Estimates, from a fitted model

For each compound: ML-estimated workfunction [eV]; ML-estimated total thermal conductivity [W/(cm K)]; ML-estimated Young's modulus [gigapascals]; ML-estimated bulk modulus [GPa]
P0.99Sb0.01, 4.27, 0.185, 49.9, 26.0
Ce3Si2, 2.71, 0.0142, 77, 52
NbPb3, 4.01, 0.066, 57, 64
Ag3In15Se26W, 5.20, 0.0147, 39.5, 33.4
MnCoO2 (R-3m), 4.71, 0.067, 152, 160
Br4C6Hg4N6S6Zn, 5.27, 0.0088, 18.8, 14.7
orthorhombic Ga2Ti (Fddd), 4.26, 0.279, 181, 110
Bi2MgO4, 4.99, 0.0216, 85, 59